Surrogate-model predictions

R-3m CuFeO2(01-12) on F-43m ScNiBi(100) by estimated r²SCAN+rVV10 → work of separation 1.49 J/m^2
FeNi(100) on top of CuGaS₂(110) by estimated r²SCAN+rVV10 (remark: this method failed a lab check: work of separation) → work of separation 1.96 J/m^2